Machine-learning estimates, not calculations

crystal, theory, remark, work of separation [J/m2]
tetragonal Pd4Se (100)/cubic ZnAl2O4 (110) stack, ML-r²SCAN+rVV10, this method failed a lab check: work of separation, 1.46
P63/mmc TaS2(0001) on R-3c NaNO3(0001), ML-r²SCAN+rVV10, this method failed a lab check: work of separation, 0.19
orthorhombic Cs2Se3 (010)/tetragonal LaCuOS (001) stack, ML-r²SCAN+rVV10, -, 0.94
tetragonal TaP (001)/trigonal SrMg2Bi2 (10-11) stack, ML-r²SCAN+rVV10, this method failed a lab check: work of separation, 1.98
Fd-3m MgCu2(111) on P4/mmm TiAlN2(001) [rock salt (100)], ML-r²SCAN+rVV10, -, 2.33
cubic LaBi (100)/tetragonal BaHfN2 (001) stack, ML-r²SCAN+rVV10, this method failed a lab check: work of separation, 0.62
orthorhombic ScSi (111)/rhombohedral RbSmO2 (10-14) stack, ML-r²SCAN+rVV10, this method failed a lab check: work of separation, 0.92
cubic Mo (100)/cubic BaS (100) stack, ML-r²SCAN+rVV10, this method failed a lab check: work of separation, 1.4
hexagonal RhTe (10-11)/cubic Au (111) stack, ML-r²SCAN+rVV10, -, 1.81
hexagonal Ti2AlC (0001)/trigonal SnS2 (0001) stack, ML-r²SCAN+rVV10, this method failed a lab check: work of separation, 3.95
cubic TiTc (100)/tetragonal PdHg (101) stack, ML-r²SCAN+rVV10, -, 2.89
Fm-3m K2Se(111) on Fm-3m PbF2(111), ML-r²SCAN+rVV10, -, 0.35
hexagonal Ru (10-11)/orthorhombic SrCO3 (101) stack, ML-r²SCAN+rVV10, this method failed a lab check: work of separation, 0.76
tetragonal IrO2 (110)/tetragonal Ba2PbO4 (001) stack, ML-r²SCAN+rVV10, this method failed a lab check: work of separation, 0.98
Pm-3n Mo3Ge(100) on P-3m1 Co2AlSi2(0001), ML-r²SCAN+rVV10, -, 3.91
orthorhombic Nb2C (100)/cubic Na (100) stack, ML-r²SCAN+rVV10, -, 1.24
cubic NbRh3 (110)/orthorhombic HfSi (110) stack, ML-r²SCAN+rVV10, -, 4.94
cubic Mo (100)/cubic SrTl (100) stack, ML-r²SCAN+rVV10, -, 2.53
hexagonal AlN (10-10)/cubic KI (110) stack, ML-r²SCAN+rVV10, -, 0.58
I4/mmm Gd2BiO2(103) on C2/m Ti8Se3(001), ML-r²SCAN+rVV10, -, 2.19
polar orthorhombic hafnia-type ZrO2 (100)/Ti (0001) interface, ML-r²SCAN+rVV10, this method failed a lab check: a work of adhesion's change between two substrates, 3.17
monoclinic TaSe3 (10-2)/tetragonal CdSnP2 (110) stack, ML-r²SCAN+rVV10, this method failed a lab check: work of separation, 0.49
cubic YSe (100)/cubic Pd (110) stack, ML-r²SCAN+rVV10, -, 3.39
tetragonal MoSi2 (110)/cubic LuIr2 (111) stack, ML-r²SCAN+rVV10, -, 4.57